Machine-learning estimates, not calculations

crystal, symmetry, case, functional, remark, result
monoclinic hafnium(IV) oxide, P2_1/c, iodine-indium pair (IO–InHf), surrogate HSE06, shallow levels aren't counted, transition level above valence band (0/-2) 5.22 eV
SiC, F-43m, "Mn migration by the interstitial mechanism, 3C, charge +3", surrogate HSE06, -, migration barrier 3.24 eV
theta-aluminum(III) oxide, -, carbon-nickel pair (C_{O}–Ni_{i}), ML-predicted HSE06, -, binding energy (positive if they attract) (C_O(-2) + Ni_i(0) → C_O–Ni_i(-2)) 1.09 eV